1. orthorhombic SrLaAgTe2Se in #63: ML-HSE06 estimated least direct gap with spin-orbit coupling 1.84 eV
2. Ca2Mg2As3 in C2/m: ML-r2SCAN estimated least direct gap with spin-orbit coupling 0.82 eV
3. triclinic HgBeTe2 in #1: ML-r2SCAN estimated least direct gap with spin-orbit coupling 1.19 eV
4. triclinic In3O5 in #1: ML-r2SCAN estimated least direct gap with spin-orbit coupling 1.28 eV